Machine-learning estimates, not calculations

* hexagonal Mo2GaC(0001) on rhombohedral B6As(0001): surrogate r²SCAN+rVV10 (remark: this method failed a lab check: work of separation) work of separation 4.7 J/m²
* cubic TiIr3(110) on monoclinic Al2O3(100): surrogate r²SCAN+rVV10 (remark: this method failed a lab check: work of separation) work of separation 1.3 J/m²
* hexagonal SrAg5(0001) on cubic LaSn3(111): surrogate r²SCAN+rVV10 work of separation 1.7 J/m²
* orthorhombic Ca2Si(100) on trigonal Ho2O2Se(0001): surrogate r²SCAN+rVV10 work of separation 0.8 J/m²